Surrogate-model predictions

Calculations on interstitial C next to interstitial Li in monoclinic HfO2 [P21/c] with ML-estimated HSE06 hybrid DFT (remark: shallow levels aren't counted) yield a trap level Et − Ev (3+/5+) of 2.63 eV.